Estimated by a model fitted to DFT

SrTiO₃(110)/KBr(110) interface; surrogate r²SCAN+rVV10; work of separation (WoS) 0.5 J m-2
LiBr(110)/RbI(100) interface; surrogate r²SCAN+rVV10; work of separation (WoS) 0.2 J m-2
TaIr₃(110)/Mn₂Au(001) interface; surrogate r²SCAN+rVV10; work of separation (WoS) 4.8 J m-2
C2/m As2Te3(100) on R-3m LiRhO2(0001); surrogate r²SCAN+rVV10; work of separation (WoS) 0.3 J m-2
MoN(101̄1)/V₂AlC(0001) interface; surrogate r²SCAN+rVV10; work of separation (WoS) 4.9 J m-2
PrCd(110)/Ho₂O₃(110) interface; surrogate r²SCAN+rVV10 (remark: this method failed a lab check: work of separation); work of separation (WoS) 2 J m-2
P-3m1 Co2AlSi2(01-11) on F-43m ZnSe(110); surrogate r²SCAN+rVV10 (remark: this method failed a lab check: work of separation); work of separation (WoS) 1.3 J m-2
Ir(111) in contact with B-ended ScB₂(0001); surrogate r²SCAN+rVV10 (remark: this method has passed no lab check, and failed one on pairs that react); interfacial cleavage energy 5.2 J m-2
YAg(100)/ZnSnSb₂(100) interface; surrogate r²SCAN+rVV10 (remark: this method failed a lab check: work of separation); work of separation (WoS) 2.1 J m-2
Cu₁₅Si₄(100)/Ca₄P₂O(001) interface; surrogate r²SCAN+rVV10 (remark: this method failed a lab check: work of separation); work of separation (WoS) 1.7 J m-2
monoclinic MoO₂(010)/BaMoO₃(110) interface; surrogate r²SCAN+rVV10; work of separation (WoS) 1.7 J m-2
I4/mmm Hf3Te2(001) on Fm-3m Al(110); surrogate r²SCAN+rVV10; work of separation (WoS) 0.5 J m-2
V₃Si(110)/TaSi₂(101̄0) interface; surrogate r²SCAN+rVV10; work of separation (WoS) 5.7 J m-2
NbRu(101)/NbPd₃(101) interface; surrogate r²SCAN+rVV10; work of separation (WoS) 5 J m-2
Nb₄N₅(001)/AuSn(101̄1) interface; surrogate r²SCAN+rVV10; work of separation (WoS) 1.3 J m-2
BeSe(110)/HfSiO₄(101) interface; surrogate r²SCAN+rVV10; work of separation (WoS) 1 J m-2